SrAg<sub>5</sub>(10-10) on InGaSb<sub>2</sub>(001) [zincblende (100)] was studied in ML-r²SCAN+rVV10 with HSE06 band edges (remark: this method failed a lab check), where its n-type Schottky barrier height equals 0.05 eV.

Within ML-r²SCAN+rVV10 with HSE06 band edges, bismuth(0001) on PrSF(001) (remark: this method failed a lab check; 4f levels left out) is found to have an n-type Schottky barrier height of -0.07 eV.

Within ML-r²SCAN+rVV10 with HSE06 band edges, trinickel diselenide (11-20) on barium magnesium tungstate (111) (remark: this method failed a lab check) is found to have an n-type Schottky barrier height of 1.43 eV.

hexagonal niobium nitride (10-10) on orthorhombic barium oxide (100) was studied in ML-r²SCAN+rVV10 with HSE06 band edges (remark: this method failed a lab check), where its n-type Schottky barrier height equals 3.04 eV.

Within ML-r²SCAN+rVV10 with HSE06 band edges, Ti<sub>2</sub>InN(0001) on aluminum nitride (0001)A, lattice match 2 (remark: this method failed a lab check) is found to have an n-type Schottky barrier height of 2.66 eV.

Mo<sub>2</sub>GaC(0001) on MgO<sub>2</sub>H<sub>2</sub>(0001) was studied in ML-r²SCAN+rVV10 with HSE06 band edges (remark: this method failed a lab check), where its n-type Schottky barrier height equals 3.16 eV.

gold(111) on K<sub>2</sub>PtS<sub>2</sub>(013), lattice match 2 was studied in ML-r²SCAN+rVV10 with HSE06 band edges (remark: this method failed a lab check), where its n-type Schottky barrier height equals 1.22 eV.

Within ML-r²SCAN+rVV10 with HSE06 band edges, P6/mmm LaCu2(10-11) on Cmcm Ta3N5(001), fit 2 (remark: this method failed a lab check) is found to have an n-type Schottky barrier height of 0.09 eV.

hafnium nitride (100) on Al<sub>2</sub>Ge<sub>2</sub>O<sub>7</sub>(100) was studied in ML-r²SCAN+rVV10 with HSE06 band edges (remark: this method failed a lab check), where its n-type Schottky barrier height equals 1.29 eV.

Within ML-r²SCAN+rVV10 with HSE06 band edges, I4/mmm TiAl3(001) on Pnma SrIn2O4(100) (remark: this method failed a lab check) is found to have an n-type Schottky barrier height of -0.10 eV.

Within ML-r²SCAN+rVV10 with HSE06 band edges, hexagonal carbon(0001) on rhombohedral gallium selenide (0001), lattice match 2 (remark: this method failed a lab check) is found to have an n-type Schottky barrier height of 0.75 eV.

LiGa(111) on rhombohedral barium titanate (11-20) was studied in ML-r²SCAN+rVV10 with HSE06 band edges (remark: this method failed a lab check), where its n-type Schottky barrier height equals 0.23 eV.

hexagonal carbon(0001) on strontium yttrium oxide (100), lattice match 3 was studied in ML-r²SCAN+rVV10 with HSE06 band edges (remark: this method failed a lab check), where its n-type Schottky barrier height equals 4.53 eV.

CoPt(100) on phosphorus(010) was studied in ML-r²SCAN+rVV10 with HSE06 band edges (remark: this method failed a lab check), where its n-type Schottky barrier height equals 0.27 eV.

Pm-3m TmAu(100) on C2/c ZnSiO3(110) was studied in ML-r²SCAN+rVV10 with HSE06 band edges (remark: this method failed a lab check; 4f levels left out), where its n-type Schottky barrier height equals 1.09 eV.

tetrairon nitride (110) on copper cadmium germanium selenide (001) was studied in ML-r²SCAN+rVV10 with HSE06 band edges (remark: this method failed a lab check), where its n-type Schottky barrier height equals 0.31 eV.

diniobium carbide (100) on InSbS<sub>3</sub>(001) was studied in ML-r²SCAN+rVV10 with HSE06 band edges (remark: this method failed a lab check), where its n-type Schottky barrier height equals 0.54 eV.

Within ML-r²SCAN+rVV10 with HSE06 band edges, Fm-3m TiN(100) on I-42d ZnSnSb2(100) (remark: this method failed a lab check) is found to have an n-type Schottky barrier height of 0.48 eV.

Within ML-r²SCAN+rVV10 with HSE06 band edges, Fm-3m Ir(110) on Ia-3 Gd2O3(110) (remark: this method failed a lab check; 4f levels left out) is found to have an n-type Schottky barrier height of 2.09 eV.

CuAl(001) on hexagonal boron nitride (0001) was studied in ML-r²SCAN+rVV10 with HSE06 band edges (remark: this method failed a lab check), where its n-type Schottky barrier height equals 2.38 eV.

Within ML-r²SCAN+rVV10 with HSE06 band edges, Pd<sub>2</sub>B(010) on CaZn<sub>2</sub>P<sub>2</sub>(0001) (remark: this method failed a lab check) is found to have an n-type Schottky barrier height of 1.01 eV.

Within ML-r²SCAN+rVV10 with HSE06 band edges, gold(110) on potassium niobate (010), lattice match 3 (remark: this method failed a lab check) is found to have an n-type Schottky barrier height of 0.14 eV.

Within ML-r²SCAN+rVV10 with HSE06 band edges, Pm-3m VIr3(110) on C2/c Nb2O5(100) (remark: this method failed a lab check) is found to have an n-type Schottky barrier height of 0.65 eV.

silver(110) on calcium manganite (100) was studied in ML-r²SCAN+rVV10 with HSE06 band edges (remark: this method failed a lab check), where its n-type Schottky barrier height equals 0.13 eV.